compound, space group, system, theory, remark, result
Ta4Cu10Si4W3, I4mm, -, ML-DFT (r2SCAN), -, predicted energy gap 0.0 eV
C14H8FAgN4, P2/c, -, ML-hybrid DFT (HSE06), -, predicted energy gap 2.7 eV
Cd2B2O5, P-1, -, ML-DFT (r2SCAN), -, mean κ_lat at 300 K with no phonon–isotope scattering (r2SCAN phonon BTE) 2.4 W/m-K
CsKGeF6, P312, Ba atom occupying a K lattice site (Ba_{K}), ML-r2SCAN+rVV10 with HSE06 band edges, further charges may be stable, acceptor level (0/-) above Ev 7.3 eV
LaY3Si8Au8, I4/mmm, -, ML-DFT (r2SCAN), -, resistivity ρ at 300 K 37 μΩ·cm
Cu2V2O7, P-1, "Cu and V on each other's sites, charge: 0", ML-DFT (r2SCAN), -, energy required to interchange two atoms on nearby lattice sites 2.5 eV
Al(111)/Li3PO4(010) stack, -, -, ML-r2SCAN+rVV10, this method failed a lab check, ideal work of separation (W_sep) 0.4 J/m2
La3Cd on an a-HfO2 substrate, -, -, ML-DFT (r2SCAN), a learned potential made the glass, W_sep (unrelaxed) 3.0 J/m2